Output of a DFT surrogate for possibly hypothetical materials (not simulated directly)

[ML-r2SCAN meta-GGA] KCo2Ge2 (potassium cobalt germanide) (I4/mmm, tetragonal): shear modulus = 26.8 GPa
[ML-r2SCAN meta-GGA] Ti3W4Si4N13(01-12) (P-3m1, trigonal): specific surface energy = 2.41 J/m²
[ML-r²SCAN+rVV10] Ru(10-11)/α-In2Se3 monolayer (tetrahedral In down) contact: unrelaxed work of adhesion = 4.20 J/m²
[ML-r²SCAN+rVV10] non-crystalline S36Se34Si30 (remark: a learned potential made the glass): density ρ = 2.60 g/cc
[ML-HSE06 hybrid DFT] SnC (tin carbide) (R3m, rhombohedral), missing carbon atom (V(C)) (remark: further charges may be stable): (0/−) acceptor level above the valence band = 1.30 eV
[ML-r2SCAN meta-GGA] KLaBiB6O12 (P-1, triclinic): static k value = 8.7
[ML-r2SCAN meta-GGA] Sr2CoNiGe4Pd2 (P6322): B0 = 86 GPa
[ML-HSE06 hybrid DFT] C12H14O3(010) (P-1, triclinic), from the bulk band edges: ionization energy = 5.76 eV
[ML-RPBE] O5Ge3(110) (I4/mcm, tetragonal): DFT-RPBE adsorption energy E_ads of O = 2.11 eV
[ML-r²SCAN+rVV10] non-crystalline Si0.57B0.19W0.12Y0.12O0.84N0.75 (remark: a learned potential made the glass): ΔE_form = -2.00 eV atom⁻¹
[an ML model of a dielectric-dependent hybrid + SOC] junction between KxAg1−xNbO3 (x = 0.5) and CaZrxHf1−xO3 (x = 0.75) grown on K0.5Ag0.5NbO3(001) (remark: this method failed a lab check): valence band offset Ev(K0.5Ag0.5NbO3) − Ev(CaZr0.75Hf0.25O3) = 0.76 eV
[ML-r²SCAN+rVV10] ScZnPTe (P-1, triclinic): E_form = -0.97 eV atom⁻¹